* orthorhombic CuRbSiO₂S in Cmcm: ML-r2SCAN meta-GGA mean electron effective mass 0.5 electron masses
* Ag7NbO6 in R3, Ag and Nb on each other's sites, charge: 0: ML-r2SCAN meta-GGA energy to exchange two nearby atoms 2.4 eV
* Bi₀.₅La₀.₅ScO₃/potassium tantalate, (001) orientation, at the in-plane lattice constant of SrSnO₃: an ML model of a dielectric-dependent hybrid with spin–orbit coupling (remark: this method failed a lab check) hole barrier from the first layer into the second 0.8 eV
* Sr2ScNbO6 in Fm-3m: ML-r2SCAN+rVV10 formation energy -3.5 eV per atom
* melt-quenched amorphous Al₀.₄₅Sn₀.₃₄Zn₀.₂₁Ox: ML-r2SCAN+rVV10 (remark: a learned potential made the glass) formation energy -2.3 eV/atom
* rhombohedral ScNaO₂ in R3̄m: ML-HSE06 hybrid DFT electronic permittivity 3.4
* amorphous In96Sr4 oxide: ML-r2SCAN+rVV10 (remark: a learned potential made the glass) Young's modulus 106 GPa
* monoclinic InZnAgTe₃ in Cm, Sb substituting for Te (Sb_Te), defect formation energy minimized over growth conditions: ML-r2SCAN+rVV10 with HSE06 band edges (remark: further charges may be stable) formation energy with Fermi level in mid gap 0.5 eV
* cubic PdYSb in F4̄3m, interstitial H atom (Hᵢ): ML-DD-RSH-CAM (remark: further charges may be stable) transition level above valence band (0/-1) 0.0 eV
* tetragonal PdCs₂Cl₅F in I4mm: ML-r2SCAN+rVV10 mean electron effective mass 1.1 electron masses
* triclinic ScBi₇Li₈Na₈F₄₀ in P1̄: ML-HSEsol estimated band gap 6.2 eV
* Nb2Ir2SnSi in I-42d, Al on Si's site, in the growth that favours it most: ML-r2SCAN with HSE06 band edges (remark: further charges may be stable) formation energy with Fermi level in mid gap 0.2 eV